Surrogate-model predictions

Compound  Space group  Case  Functional  Result
ZrO2  P21/c  I(i), q = -1, monoclinic  ML-estimated r2SCAN  migration barrier 1.77 eV
ZnSe  -  interstitial Ru atoms [+1], zinc-blende  ML-estimated r2SCAN  long-range migration barrier 0.62 eV
CaF2  Fm-3m  vanadium migration by the interstitial mechanism, fluorite-type, charge +1  ML-estimated HSE06  migration barrier 1.67 eV
Y3Al5O12  Ia-3d  migration of interstitial boron, garnet, charge -1  surrogate HSE06  migration enthalpy 1.32 eV